# ML estimates for known or invented materials

[ML-r2SCAN+rVV10] K5Li5V2Se4S2 in P-4m2: predicted Eg = 0.31 eV